Surrogate-model predictions

[ML-estimated r2SCAN+rVV10] Nb₂B₃(010) [Cmcm]/yttrium monosilicide (111) [Cmcm] interface: separation work = 3.1 J/m²